Estimates for ideal, clean interfaces

estimated r²SCAN+rVV10 run on KMgF3(100) (Pm-3m) on top of Cu2ZnSnSe4(100) (I-4) finished: interfacial work of separation = 0.2 J/m²
estimated r²SCAN+rVV10 run on RhTe(10-10) (P6_3/mmc) on top of Mg2Si(110) (Fm-3m) (remark: this method failed a lab check: work of separation) finished: interfacial work of separation = 1.2 J/m²
estimated r²SCAN+rVV10 run on P-62m Pd2Ge(10-10) on Pnma GeS(100) (remark: this method failed a lab check: work of separation) finished: interfacial work of separation = 1.1 J/m²
estimated r²SCAN+rVV10 run on Ni3S2(01-12) (R32) on top of SrTiO3(110) (Pm-3m) (remark: this method failed a lab check: work of separation) finished: interfacial work of separation = 1.6 J/m²
estimated r²SCAN+rVV10 run on P4/mmm TaRu(111) on Fm-3m Ac(110) finished: interfacial work of separation = 3.5 J/m²
estimated r²SCAN+rVV10 run on W2C(010) (Pbcn) on top of K2S(111) (Fm-3m) (remark: this method failed a lab check: work of separation) finished: interfacial work of separation = 1.1 J/m²
estimated r²SCAN+rVV10 run on Co2AlSi2(0001) (P-3m1) on top of CaF2(111) (Fm-3m) (remark: this method failed a lab check: work of separation) finished: interfacial work of separation = 0.6 J/m²
estimated r²SCAN+rVV10 run on GdSb(100) (Fm-3m) on top of Cu(100) (Fm-3m) finished: interfacial work of separation = 1.9 J/m²
estimated r²SCAN+rVV10 run on FeNi3(100) (Pm-3m) on top of Sr3SnO(110) (Pm-3m) finished: interfacial work of separation = 1.5 J/m²
estimated r²SCAN+rVV10 run on Bi2O3(010) (P2_1/c) on top of CdP2(100) (Pna2_1) finished: interfacial work of separation = 0.6 J/m²
estimated r²SCAN+rVV10 run on I4/mcm Mo5Si3(100) on C2/m CoGe(100) finished: interfacial work of separation = 3.7 J/m²
estimated r²SCAN+rVV10 run on LuRh2(100) (Fd-3m) on top of ZnCr2O4(100) (Fd-3m) (remark: this method failed a lab check: work of separation) finished: interfacial work of separation = 3.3 J/m²